Estimates, from a fitted model

For each compound: ML-estimated Debye temperature [K]; ML-estimated formation enthalpy [eV/atom]; ML-estimated hardness [HV]
SnCo₃N₀.₉₂S₀.₀₈ 315 -0.13 740
F2Rh5Sr 329 -1.12 410
CaPb₂ 144 -0.45 78
HfCu₄.₁Ag₀.₉ 300 -0.15 626
AlRuRh 402 -0.54 542
La10ScMo2 157 -0.04 120
Zr₂AlCrO₈ 591 -3.15 1400
GaMoPd 345 -0.31 528
Ir0.2204Mo0.3596I0.36Se2 170 -0.32 150
YGeAg 336 -0.70 400
Cr₀.₄C₀.₆ 765 0.04 2000
CsYbSb 121 -0.89 120
RbBa₂V₄F₂₅ 238 -3.11 210
Co0.95C0.3Ge 389 -0.06 724
La₃VSb₅ 215 -1.00 330
YbCu₄Ru 283 -0.13 470
VCo6W6 390 -0.05 1200
HfGePd 336 -0.88 554
NiRu₄Sb₁₂ 280 -0.22 549
TaCo₂B₂ 516 -0.54 2000
RbTbSb₂ 171 -0.86 170
Cr₈Se 466 -0.07 731
TaSe₀.₂₉Te₁.₇₁ 163 -0.50 210
TbRu₃Sb₂ 294 -0.50 588
GeAs₀.₈P₀.₂ 262 -0.10 170
Ni₁₃Ba 379 -0.04 340
BaInSe 179 -1.41 160
LaNi₂PSn 327 -0.86 510
Hf0.2Pr0.8NbTi [Im-3m] 209 -0.03 250
CeMo₂Si₁.₉₇Ga₀.₀₃C 414 -0.55 800
SeGeS 194 -0.40 140
Rb₀.₁Na₀.₉I 154 -1.51 18